Al₀.₅₉Ge₀.₁₅In₀.₁₃Ta₀.₁₃O₁.₇₀₅ glass was studied in ML-r²SCAN+rVV10 (remark: a learned potential made the glass), where its mass per unit volume equals 4.80 g/cm^3.

La₀.₅₈Sr₀.₂₈Al₀.₁₄OxNy glass (N/(N+O) = 0.19) was studied in ML-r²SCAN+rVV10 (remark: a learned potential made the glass), where its mass per unit volume equals 5.42 g/cm^3.